Within ML-r²SCAN, amorphous SiO2/HfO2 with an oxide layer of 75% Zr and 25% Te (remark: a learned potential made the glass; this method failed a lab check; the HfO2 is largely crystalline) is found to have a threshold shift of -0.308 V.